These calculated values have been blurred a little, so none is exact

{"compound": "m-HfO2", "system": "nearest-neighbour pair of the Sc_Hf substitutional defect and the F interstitial", "method": "approximate HSE06", "remark": "Sc_Hf–F_i(0) can rearrange into a lower defect; the host may rearrange around Sc_Hf–F_i(0); Sc_Hf–F_i can rearrange into a lower defect; the host may rearrange around F_i(0); F_i can rearrange into a lower defect", "association energy for Sc_Hf(0) + F_i(0) → Sc_Hf–F_i(0) [eV]": 1.01}